These calculated values have been blurred a little, so none is exact.

The table lists the approximate DFT (r2SCAN) acceptor ionization energy (0/-1) for a silicon atom occupying an indium lattice site next to an indium vacancy in cubic indium phosphide (F-43m) (remark: Si_In–v_In can rearrange into a lower defect) as about 0.39 eV.
If you need the E_mig for 3D diffusion for magnesium diffusing interstitially in diamond-cubic germanium (Fd-3m, q = +2), approximate DFT (r2SCAN) gives 0.7 eV.
For a system consisting of a hafnium atom occupying a gallium lattice site next to a lithium atom occupying a gallium lattice site in beta-gallium(III) oxide (C2/m), the approximate hybrid DFT (HSE06) E_bind (energy released on pairing) for neutral pair from neutral constituents is 4.0 eV.
Approximate hybrid DFT (HSE06) puts the metastable Ec − ε(-1/-2) for a boron atom occupying a silicon lattice site next to a phosphorus atom occupying a silicon lattice site in β-silicon nitride at 1.47 eV.
The table lists the approximate dielectric-dependent hybrid with spin–orbit coupling conduction band lineup (LaGa0.25Sc0.75O3 measured from PbHf0.25Ti0.75O3) for the PbHfxTi1−xO3 (x = 0.25)–LaGaxSc1−xO3 (x = 0.25) heterointerface grown on LaGa0.25Sc0.75O3(001) (remark: this method failed a lab check: barrier for electrons) as about 3.1 eV.
This section concerns Re migration by the vacancy mechanism in TiN (Fm-3m, rock-salt, on Ti's site, paired with a vacancy of Ti), whose energy of the highest saddle point for an impurity jump in approximate DFT (r2SCAN) is 4.0 eV.
The approximate r2SCAN+rVV10 with HSE06 band edges value of the conduction band lineup (Y2Ge2O7 measured from RbLuSe2) for rhombohedral RbLuSe2(0001) with a tetragonal Y2Ge2O7(100) overlayer is -2.79 eV.
Using approximate r2SCAN+rVV10 with HSE06 band edges, we find that the Schottky barrier Φp for Fm-3m LaS(100) on Pbcn Rh2S3(100) (remark: this method failed a lab check: a barrier's change between two metals on one substrate) is about 0.7 eV.
For silicon contacted by amorphous Ti0.50Si0.50 (sample 27) with B in place of Si at site 1 of plane 3 (4 neighboring Si atoms), approximate r2SCAN (Ansatz, unrelaxed) gives the E_seg (bulk → site) as -0.81 eV.
Within approximate hybrid DFT (HSE06), the E_bind (energy released on pairing) for neutral pair from neutral constituents for a nitrogen atom occupying an oxygen lattice site next to a nitrogen atom occupying an oxygen lattice site in zirconium silicate (I41/amd) comes to about 1.65 eV.
The predicted ΦBn shift for sample 1 of the a-Ti0.62(Si,Ge)0.38/Si0.5Ge0.5 contact stack with P-for-Si substitution at film site 3 (next to 5 Ti and 2 Ge), using approximate HSE06 with spin–orbit coupling, is -0.04 eV.
System: Al on Si's site next to a vacancy of C in 3C-SiC (F-43m) (remark: Al_Si(0) may not be converged); functional: approximate hybrid DFT (HSE06); E_bind (energy released on pairing) for neutral pair from neutral constituents: 3.1 eV.
